Formula & Symmetry & System & Theory & Result \\
\hline
Mg4Cu8SnGe3Te8Se8 & Fmm2 & - & ML-HSE06 + spin-orbit coupling & hole mass 0.48 m_e \\
ordered BaTe0.25Se0.75 & Pmmm & - & ML-r2SCAN+rVV10 & hole mass 0.74 m_e \\
Tl7FrH4Cl4O4 & Cm & - & ML-r2SCAN meta-GGA & hole mass 1.76 m_e \\
LiTl2Br7 & I4/mmm & - & ML-r2SCAN+rVV10 & hole mass 2.14 m_e \\
MoO2(O2)·4H2O & C2/c & - & ML-r2SCAN+rVV10 & hole mass 17.2 m_e \\
Zn2AgAsS4 & Pmn21 & - & ML-r2SCAN, averaged at 300 K, over all directions & mean hole mass 1.09 mₑ \\
C22H16N2O & P1 & - & ML-r2SCAN+rVV10 & hole mass 9.2 m_e \\
Zn5Te4O & P3 & carriers: both & ML-HSE06 with spin-orbit coupling where it matters, averaged at 300 K, over all directions & mean hole mass in HSE06 0.49 mₑ \\
RuSc2Li2O6 & C2/m & - & ML-r2SCAN meta-GGA & hole mass 5.2 m_e \\
La2Si3O9 & P-1 & - & ML-r2SCAN+rVV10 & hole mass 5.8 m_e \\
AuHgNa2Cl6 & C2/m & - & ML-r2SCAN+rVV10 & hole mass 7.2 m_e \\
Pt2NiBe2Cs6O10 & R-3 & - & ML-r2SCAN meta-GGA & hole mass 12.9 m_e \\
TiIn2Te4 & I-4 & - & ML-r2SCAN+rVV10 & hole mass 3.07 m_e \\
Fe2AuLi3O6 & C2/m & - & ML-r2SCAN+U & hole mass 2.79 m_e \\
C22H24N2O6 & P-1 & - & ML-r2SCAN+rVV10 & hole mass 8.8 m_e \\
Sn2InCuS4 & P21 & - & ML-r2SCAN+rVV10 & hole mass 0.84 m_e \\
Na2SrCl4 & Cmcm & - & ML-r2SCAN+rVV10 & hole mass 2.94 m_e \\
CoCdPO5H & Pnma & - & ML-r2SCAN meta-GGA & hole mass 6.0 m_e \\
Fe11O16 & C2221 & - & ML-r2SCAN+U & hole mass 5.9 m_e \\
Cr5Mn2CsC2O22 & P-1 & - & ML-r2SCAN+U & hole mass 17.4 m_e \\
Ba2Cd2Se3 & C2/m & - & ML-r2SCAN+rVV10 & hole mass 0.70 m_e \\
Mg2MnP2O8 & P212121 & - & ML-r2SCAN+U & hole mass 25.7 m_e \\
PH4F & P63mc & - & ML-r2SCAN+rVV10 & hole mass 2.53 m_e \\
Tl2CrSnO6 & I4/mmm & - & ML-r2SCAN+U & hole mass 1.41 m_e \\
BiPdPb2Au2O9F3 & P-62m & - & ML-r2SCAN meta-GGA & hole mass 2.31 m_e \\
AlPtTaO6 & P42nm & - & ML-r2SCAN+U & hole mass 2.78 m_e \\
CaRb2H4 & I4/mmm & - & ML-r2SCAN meta-GGA & hole mass 2.57 m_e \\
K2Na2HgP2 & R-3m & - & ML-r2SCAN+rVV10 & hole mass 2.19 m_e \\
CaSr2Y2P6O24 & R3 & - & ML-r2SCAN+U & hole mass 18.1 m_e \\
FeCrAlO6 & P42nm & - & ML-r2SCAN+U & hole mass 1.71 m_e \\
Ru2Rb4OF10 & C2/c & - & ML-r2SCAN meta-GGA & hole mass 30.1 m_e \\
UMg2Rb2S6 & Pm & - & ML-r2SCAN+rVV10 & hole mass 2.07 m_e \\